Q: What does ML-r2SCAN+rVV10 with HSE06 band edges give for Sn(100) on a CaCO3(10−14) (calcite type) substrate?
A: The n-type Schottky barrier height is 3.68 eV.

Q: What does ML-r2SCAN+rVV10 with HSE06 band edges give for CuZn(110) on a Si3N4(0001) (β-silicon nitride structure) substrate?
A: The n-type Schottky barrier height is 3.78 eV.

Q: What does ML-r2SCAN+rVV10 with HSE06 band edges give for Rh(001) on a K-ended KMgF3(001) (cubic perovskite type) substrate?
A: The n-type Schottky barrier height is 5.71 eV.

Q: What does ML-r2SCAN+rVV10 with HSE06 band edges give for Tl(0001) on a CaWO4(001) (scheelite type) substrate?
A: The n-type Schottky barrier height is 0.81 eV.

Task: estimate the ML-r2SCAN+rVV10 with HSE06 band edges result for Ru(0001) on NaTaO3(010) (orthorhombic perovskite structure).
Answer: n-type Schottky barrier height 0.47 eV

Q: What does ML-r2SCAN+rVV10 with HSE06 band edges give for Cu(001) on a LaScO3(010) (orthorhombic perovskite type) substrate?
A: The n-type Schottky barrier height is 3.08 eV.

Q: What does ML-r2SCAN+rVV10 with HSE06 band edges give for CuAu(101) on a Ta2O5(100) (B-type pentoxide type) substrate?
A: The n-type Schottky barrier height is 0.65 eV.

Task: estimate the ML-r2SCAN+rVV10 with HSE06 band edges result for Cu(111) on a MgO(110) (rock salt type) substrate.
Answer: n-type Schottky barrier height 3.15 eV

Q: What does ML-r2SCAN+rVV10 with HSE06 band edges give for Bi(0001) on a MgCO3(10−14) (calcite type) substrate?
A: The n-type Schottky barrier height is 2.72 eV.

Q: What does ML-r2SCAN+rVV10 with HSE06 band edges give for Sr(111) on a SrHfO3(001) (orthorhombic perovskite type) substrate?
A: The n-type Schottky barrier height is 0.89 eV.

Task: estimate the ML-r2SCAN+rVV10 with HSE06 band edges result for Bi(0001) on a SrO-ended SrTiO3(001) (cubic perovskite type) substrate.
Answer: n-type Schottky barrier height 2.10 eV

Task: estimate the ML-r2SCAN+rVV10 with HSE06 band edges result for Al(111) on a LiCl(110) (rock salt type) substrate.
Answer: n-type Schottky barrier height 3.58 eV